A fitted model's guesses for possibly hypothetical materials

Calculations on the Hf₄CuSi₄/In₂AsP(001) contact with ML-r2SCAN with HSE06 band edges (remark: this method failed a lab check) yield an n-type SBH of 0.0 eV.

Calculations on the HfNi₂Ga/Si(110) contact with ML-r2SCAN with HSE06 band edges (remark: this method failed a lab check) yield an n-type SBH of 0.4 eV.

Calculations on PtTe2 on β-Ga2O3(001) with ML-r2SCAN with HSE06 band edges (remark: this method failed a lab check) yield an n-type SBH of 1.1 eV.

With ML-r2SCAN with HSE06 band edges, we obtain for CoZn13 on 6H-SiC(000-1) (remark: this method failed a lab check) an n-type SBH of 2.2 eV.

Calculations on the TaCr₂/ZnTe(110) contact with ML-r2SCAN with HSE06 band edges (remark: this method failed a lab check) yield an n-type SBH of 0.9 eV.

Calculations on ZrB12 on InP(001) with ML-r2SCAN with HSE06 band edges (remark: this method failed a lab check) yield an n-type SBH of 0.2 eV.

Calculations on IrSn2 on O-terminated diamond(001) with ML-r2SCAN with HSE06 band edges (remark: this method failed a lab check) yield an n-type SBH of 3.0 eV.

With ML-r2SCAN with HSE06 band edges, we obtain for the TaRu/Ge(111) contact (remark: this method failed a lab check) an n-type SBH of 0.6 eV.

With ML-r2SCAN with HSE06 band edges, we obtain for ErAu on CdS(0001) (remark: this method failed a lab check; 4f levels left out) an n-type SBH of -0.3 eV.

With ML-r2SCAN with HSE06 band edges, we obtain for Pd2Ge on c-BN(110) (remark: this method failed a lab check) an n-type SBH of 2.6 eV.

Calculations on the Hf₃Rh₅/Ge(110) contact with ML-r2SCAN with HSE06 band edges (remark: this method failed a lab check) yield an n-type SBH of 0.6 eV.

Calculations on the Rh₃Se₈/α-Ga₂O₃(0001) contact with ML-r2SCAN with HSE06 band edges (remark: this method failed a lab check) yield an n-type SBH of 2.5 eV.

Calculations on the TaB₂/CdTe(001) contact with ML-r2SCAN with HSE06 band edges (remark: this method failed a lab check) yield an n-type SBH of 0.3 eV.

Calculations on the Sc₃RuC₄/Ge(111) contact with ML-r2SCAN with HSE06 band edges (remark: this method failed a lab check) yield an n-type SBH of 0.5 eV.

With ML-r2SCAN with HSE06 band edges, we obtain for the Pd₃B/InGaP₂(110) contact (remark: this method failed a lab check) an n-type SBH of 0.9 eV.

Calculations on HfNi2Si2 on InGaAs2(001) with ML-r2SCAN with HSE06 band edges (remark: this method failed a lab check) yield an n-type SBH of 0.0 eV.

Calculations on the Mo/3C-SiC(001) contact with ML-r2SCAN with HSE06 band edges (remark: this method failed a lab check) yield an n-type SBH of 0.5 eV.

With ML-r2SCAN with HSE06 band edges, we obtain for ScNi2 on Si(110), with segregated La (remark: this method failed a lab check) an n-type SBH of 0.4 eV.

With ML-r2SCAN with HSE06 band edges, we obtain for the TaB/AlN(0001) contact (remark: this method failed a lab check) an n-type SBH of 2.7 eV.

Calculations on the Ti₃Ir/InAlAs₂(110) contact with ML-r2SCAN with HSE06 band edges (remark: this method failed a lab check) yield an n-type SBH of 0.4 eV.

Calculations on the PdCu₃/O-terminated diamond(110) contact with ML-r2SCAN with HSE06 band edges (remark: this method failed a lab check) yield an n-type SBH of 3.4 eV.

With ML-r2SCAN with HSE06 band edges, we obtain for W on β-Ga2O3(001) (remark: this method failed a lab check) an n-type SBH of 0.2 eV.

With ML-r2SCAN with HSE06 band edges, we obtain for the NiSb₂/Si(001) contact (remark: this method failed a lab check) an n-type SBH of 0.6 eV.

Calculations on YNi3 on Si(001), with segregated Sn with ML-r2SCAN with HSE06 band edges (remark: this method failed a lab check) yield an n-type SBH of 0.3 eV.

Calculations on the PtGe/3C-SiC(110) contact with ML-r2SCAN with HSE06 band edges (remark: this method failed a lab check) yield an n-type SBH of 0.7 eV.

Calculations on the TaC/InGaAs₂(001) contact with ML-r2SCAN with HSE06 band edges (remark: this method failed a lab check) yield an n-type SBH of -0.2 eV.

With ML-r2SCAN with HSE06 band edges, we obtain for V5Si3 on 6H-SiC(000-1) (remark: this method failed a lab check) an n-type SBH of 1.3 eV.

Calculations on TiH2 on Si(001), with segregated Be with ML-r2SCAN with HSE06 band edges (remark: this method failed a lab check) yield an n-type SBH of 0.4 eV.

Calculations on the TiGe₂/3C-SiC(110) contact with ML-r2SCAN with HSE06 band edges (remark: this method failed a lab check) yield an n-type SBH of 0.5 eV.

Calculations on the CrSi/Si(001) contact, with P segregation with ML-r2SCAN with HSE06 band edges (remark: this method failed a lab check) yield an n-type SBH of 0.5 eV.

Calculations on the NbAl₃/BeTe(001) contact with ML-r2SCAN with HSE06 band edges (remark: this method failed a lab check) yield an n-type SBH of 1.5 eV.

With ML-r2SCAN with HSE06 band edges, we obtain for the MgEr/ZnO(101̄0) contact (remark: this method failed a lab check; 4f levels left out) an n-type SBH of -0.2 eV.